# Output of a DFT surrogate (not calculations)

[ML-r2SCAN with HSE06 band edges] Al₂SnO₅ in #63, antisite Sn on the Al sublattice (remark: further charges may be stable): (+/0) donor level above the valence band = 4.6 eV
[ML-r2SCAN and r2SCAN+rVV10] FrCs₇Ca₂Br₁₂ in #25: static dielectric constant κ = 6.0
[ML-r2SCAN] TaMoS₃ in #166: G-modulus = 36 GPa
[ML-HSE06 with spin–orbit coupling] In0.4375Al0.5625As0.5625Sb0.4375/In0.0625Al0.9375Sb on GaSb(001) (remark: this method failed a lab check): valence band offset of the first layer with respect to the second layer = -0.2 eV
[ML-r2SCAN with HSE06's shift] amorphous Zr₁₆Hf₁₃.₃Al₄.₈O₆₅.₉ (remark: a learned potential made the glass; this method failed a lab check): predicted Tauc band gap = 5.3 eV
[ML-r2SCAN] Co contact to Ge (001): interfacial energy σ = 1.7 J m-2
[ML-r2SCAN] amorphous CoFeB (atomic ratio Co:Fe:B = 54:10:36) (remark: a learned potential made the glass): ρ = 7.7 g cm⁻³
[ML-r2SCAN+rVV10 with HSE06 band edges] KAuO₂ (010)/Ta₃N₅ (001) heterointerface: valence band offset of the film with respect to the substrate = -1.5 eV
[ML-r2SCAN and r2SCAN+rVV10] CdMgSe2 in Pmn21: high-frequency dielectric constant ε∞ = 5.2
[ML-r2SCANh] Li₂Mg₂AlGaAs₄ in #14: ΔEf = -0.7 eV atom⁻¹
[ML-r2SCAN+U and PBEsol+U] Y₂Co₂O₉ in #2: high-frequency dielectric constant ε∞ = 9
[ML-r2SCAN] Sr2YPtO6 in I4mm: plasma frequency ωp = 1.2 eV